Values estimated by a neural network for possibly hypothetical materials:

crystal, symmetry, theory, estimated electronic band gap [eV]
Ga9Au7S9, "P3m1, #156", ML-r²SCAN+D4, 0.1
Co13Pd2, "P-1, #2", ML-DFT-r2SCAN, 0.0